These calculated values have been blurred a little, so none is exact

At the approximate HSE06 level, S at a site normally held by O paired with S at a site normally held by O at nearest-neighbour distance in monoclinic HfO2 (remark: a level of S_O–S_O may be missing) shows a binding energy (attraction positive) for S_O(-1) + S_O(0) → S_O–S_O(-1) of 0.55 eV.